Rough figures, taken from calculations and perturbed at random

Crystal	System	Functional	Remark	-3/-4 charge-state transition energy above the VBM [eV]
monoclinic HfO2	Hf vacancy beside Si at a Hf site	approximate HSE06	Si_Hf–v_Hf(-4) may not be converged; Si_Hf–v_Hf can rearrange into a lower defect	2.27